Estimated by a model fitted to DFT

formula  functional  remark  result
film of Li(100) on cubic NbN(100)  ML-r²SCAN+rVV10  -  work of separation per unit area 1.6 J/m2
Ba(110) bonded to LaOCl(001)  ML-r²SCAN+rVV10  this method failed a lab check: a work of adhesion's change between two substrates  interface separation energy 0.5 J/m2
film of Hf(101̄1) on ThN(111)  ML-r²SCAN+rVV10  -  work of separation per unit area 3.4 J/m2
film of Sb₂Se₃(100) on AgCoO₂(101̄0)  ML-r²SCAN+rVV10  -  work of separation per unit area 0.5 J/m2
film of Ni(111) on Y₂C₃(110)  ML-r²SCAN+rVV10  -  work of separation per unit area 2.7 J/m2
film of Ta₂Ni(101) on Pt₂Si(100)  ML-r²SCAN+rVV10  -  work of separation per unit area 4.6 J/m2
film of InTe(110) on Sr₂GeSe₄(010)  ML-r²SCAN+rVV10  this method failed a lab check: work of separation  work of separation per unit area 0.5 J/m2
film of SrAgP(101̄0) on TlInSe₂(100)  ML-r²SCAN+rVV10  -  work of separation per unit area 0.7 J/m2
film of HfSiO₄(101) on AgI(110)  ML-r²SCAN+rVV10  -  work of separation per unit area 0.6 J/m2
film of Ge₂ON₂(110) on KF(100)  ML-r²SCAN+rVV10  -  work of separation per unit area 1.1 J/m2
P-62m SrP(10-10) on R-3m CaUO4(01-12)  ML-r²SCAN+rVV10  -  work of separation per unit area 1.6 J/m2
Fe(110) bonded to YF₃(001)  ML-r²SCAN+rVV10  this method failed a lab check: a work of adhesion's change between two substrates  interface separation energy 0.9 J/m2